| crystal | method | remark | average cation coordination |
|---|---|---|---|
| a-Si$_{0.62}$Zr$_{0.21}$Al$_{0.17}$O$_x$N$_y$ (N/(N+O) = 0.33) | ML-r2SCAN+rVV10 | a learned potential made the glass | 4.44 |
| a-Hf$_{0.5}$Al$_{0.36}$La$_{0.14}$O$_x$N$_y$ (N/(N+O) = 0.13) | ML-r2SCAN+rVV10 | a learned potential made the glass | 5.67 |
| a-HfO$_2$-BaO-ZrO$_2$ (31 mol% BaO and 22 mol% ZrO$_2$, balance HfO$_2$) | ML-r2SCAN+rVV10 | a learned potential made the glass | 6.43 |
| a-Al$_2$O$_3$-SnO$_2$-Ga$_2$O$_3$ (40 mol% SnO$_2$ and 4 mol% Ga$_2$O$_3$, balance Al$_2$O$_3$) | ML-r2SCAN+rVV10 | a learned potential made the glass | 4.99 |
| a-GeO$_2$-TiO$_2$-SiO$_2$-Bi$_2$O$_3$ (17.5 mol% TiO$_2$, 16.5 mol% SiO$_2$ and 3.1 mol% Bi$_2$O$_3$, balance GeO$_2$) | ML-r2SCAN+rVV10 | a learned potential made the glass | 4.19 |
| amorphous Ta63Si17Hf16Ti4 oxide | ML-r2SCAN+rVV10 | a learned potential made the glass | 5.39 |
| a-Si$_{0.67}$B$_{0.17}$Al$_{0.09}$Mg$_{0.07}$O$_x$N$_y$ (N/(N+O) = 0.46) | ML-r2SCAN+rVV10 | a learned potential made the glass | 3.87 |
| a-ZrO$_2$-WO$_3$ (26 mol% WO$_3$, balance ZrO$_2$) | ML-r2SCAN+rVV10 | a learned potential made the glass | 6.16 |
| amorphous Si47Sn37K16 oxide | ML-r2SCAN+rVV10 | a learned potential made the glass | 5.05 |
| amorphous Hf84Ga16 oxynitride with 54% N | ML-r2SCAN+rVV10 | a learned potential made the glass | 5.63 |
| a-Al$_2$O$_3$-HfO$_2$-SiO$_2$-ZrO$_2$ (31.8 mol% HfO$_2$, 29.1 mol% SiO$_2$ and 6.6 mol% ZrO$_2$, balance Al$_2$O$_3$) | ML-r2SCAN+rVV10 | a learned potential made the glass | 4.94 |
| a-Hf$_{0.52}$B$_{0.31}$La$_{0.17}$O$_x$N$_y$ (N/(N+O) = 0.5) | ML-r2SCAN+rVV10 | a learned potential made the glass | 5.22 |